Surrogate-model predictions

Q: What does estimated r²SCAN give for S hopping between interstitial positions in BeO (P63mc) (wurtzite, +2 charge state)?
A: The migration barrier is 1.84 eV.

Q: What does estimated HSE06 give for a nearest-neighbor Fe(Al)–Al(i) pair in wurtzite AlN (P63mc)?
A: The binding energy Eb for Fe(Al)′ + Al(i)• -> (Fe(Al)-Al(i))× (energy cost of separating the pair) is 2.1 eV.

Q: What does ML-r²SCAN give for C migration by the vacancy mechanism in ZnO (P63mc) (wurtzite, on O's site, paired with a vacancy of O, charge +2)?
A: The migration barrier is 1.61 eV.

Q: What does estimated r²SCAN give for Cr hopping between interstitial positions in SiC (P63mc) (4H, +2 charge state)?
A: The migration barrier is 3.12 eV.

Q: What does ML-estimated HSE06 give for a nearest-neighbor I(O)–C(i) pair in monoclinic HfO2 (P21/c) (remark: shallow levels aren't counted)?
A: The charge-state transition level (1-/2-) referenced to the VBM is 5.02 eV.

Q: What does ML-predicted HSE06 give for a nearest-neighbor Cl(O)–Mo(Al) pair in sapphire (Al2O3)?
A: The binding energy Eb for EF at midgap (energy cost of separating the pair) is 0.02 eV.

Task: estimate the estimated HSE06 result for a nearest-neighbor Sc(Ga)–Te(N) pair in wurtzite GaN (P63mc).
Answer: binding energy Eb for Sc(Ga)× + Te(N)• -> (Sc(Ga)-Te(N))• (energy cost of separating the pair) 0.1 eV

Task: estimate the ML-estimated HSE06 result for Ca on La's site next to Re on La's site in rhombohedral LaAlO3 (R-3c).
Answer: binding energy Eb for Ca(La)′ + Re(La)× -> (Ca(La)-Re(La))′ (energy cost of separating the pair) 0.09 eV

Task: estimate the ML-r²SCAN result for diffusion of As-site N via As vacancies in AlAs (F-43m) (zinc-blende, -1 charge state).
Answer: migration barrier 2.76 eV

Task: estimate the surrogate r²SCAN result for Nb hopping between interstitial positions in InGaZnO4 (P2/m) (ordered crystalline, +2 charge state).
Answer: migration barrier 1.13 eV

Q: What does ML-estimated HSE06 give for a nearest-neighbor C(O)–Sn(La) pair in hexagonal La2O3 (P-3m1) (remark: shallow levels aren't counted)?
A: The charge-state transition level (1-/3-) referenced to the VBM is 4.24 eV.

Task: estimate the ML-HSE06 result for B on C's site next to Si on C's site in C (Fd-3m).
Answer: binding energy Eb for B(C)′ + Si(C)× -> (B(C)-Si(C))′ (energy cost of separating the pair) -1.37 eV

Task: estimate the surrogate r²SCAN result for Ca hopping between interstitial positions in Sc2O3 (Ia-3) (bixbyite, +2 charge state).
Answer: migration barrier 1.83 eV

Q: What does surrogate HSE06 give for a nearest-neighbor Ca(Ge)–P(Ge) pair in hexagonal GeO2?
A: The binding energy Eb for Ca(Ge)• + P(Ge)• -> (Ca(Ge)-P(Ge))•• (energy cost of separating the pair) is 0.61 eV.

Q: What does surrogate r²SCAN give for S hopping between interstitial positions in GaSb (F-43m) (zinc-blende, +2 charge state)?
A: The migration barrier is 1.02 eV.

Task: estimate the estimated HSE06 result for a nearest-neighbor Au(Si)–N(i) pair in diamond cubic Si (Fd-3m).
Answer: binding energy Eb for Au(Si)× + N(i)× -> (Au(Si)-N(i))× (energy cost of separating the pair) 1.46 eV

Task: estimate the ML-predicted r²SCAN result for Nb hopping between interstitial positions in ordered Si0.5Ge0.5 (F-43m) (ordered zinc-blende, +1 charge state).
Answer: migration barrier 1.86 eV

Task: estimate the surrogate HSE06 result for a nearest-neighbor Ag(Zr)–O(i) pair in monoclinic ZrO2 (remark: shallow levels aren't counted).
Answer: charge-state transition level (1+/0) referenced to the VBM 1.07 eV

Task: estimate the ML-estimated HSE06 result for Ni hopping between interstitial positions in Y3Al5O12 (Ia-3d) (garnet, +3 charge state).
Answer: migration barrier 0.94 eV

Q: What does ML-estimated r²SCAN give for P hopping between interstitial positions in Ga2O3 (C2/m) (β-phase, -1 charge state)?
A: The migration barrier is 0.86 eV.

Task: estimate the ML-HSE06 result for a nearest-neighbor Ge(Si)–Nb(Si) pair in α-quartz SiO2.
Answer: binding energy Eb for Ge(Si)× + Nb(Si)× -> (Ge(Si)-Nb(Si))× (energy cost of separating the pair) 0.11 eV

Q: What does ML-estimated HSE06 give for a nearest-neighbor Ag(Si)–P(Si) pair in β-Si3N4 (remark: shallow levels aren't counted)?
A: The acceptor ionization energy (0/1-) is 1.65 eV.

Q: What does surrogate HSE06 give for a nearest-neighbor Al(Ca)–Te(F) pair in fluorite CaF2?
A: The binding energy Eb for Al(Ca)• + Te(F)′ -> (Al(Ca)-Te(F))× (energy cost of separating the pair) is 2.03 eV.

Task: estimate the estimated HSE06 result for a nearest-neighbor V(P)–O(i) pair in zincblende GaP (F-43m).
Answer: binding energy Eb for V(P)• + O(i)× -> (V(P)-O(i))• (energy cost of separating the pair) 1.49 eV

Task: estimate the estimated HSE06 result for Mn on Mg's site next to N on O's site in MgO (Fm-3m).
Answer: binding energy Eb for Mn(Mg)× + N(O)× -> (Mn(Mg)-N(O))× (energy cost of separating the pair) 1.52 eV

Task: estimate the ML-HSE06 result for a nearest-neighbor Cl(N)–V(B) pair in BN (F-43m).
Answer: binding energy Eb for Cl(N)•• + V(B)′′ -> (Cl(N)-V(B))× (energy cost of separating the pair) 5.61 eV

Q: What does ML-estimated HSE06 give for a nearest-neighbor La(Ga)–Ti(Ga) pair in zincblende GaAs (F-43m)?
A: The binding energy Eb for neutral defects (energy cost of separating the pair) is 0.09 eV.

Task: estimate the surrogate HSE06 result for a nearest-neighbor Cu(i)–O(i) pair in cubic InP (F-43m).
Answer: binding energy Eb for EF at the CBM (energy cost of separating the pair) 0.2 eV

Q: What does estimated HSE06 give for Mg on Zr's site next to a vacancy of O in HfZrO4 (Pc) (an ordered alloy) (remark: shallow levels aren't counted)?
A: The charge-state transition level (2-/4-) under the CBM is 0.13 eV.

Q: What does estimated HSE06 give for Te on O's site next to interstitial Co in rutile SnO2 (P42/mnm)?
A: The binding energy Eb for EF at the VBM (energy cost of separating the pair) is -3.07 eV.

Task: estimate the ML-HSE06 result for Mo hopping between interstitial positions in SnO (P4/nmm) (tetragonal, +2 charge state).
Answer: migration barrier 1.05 eV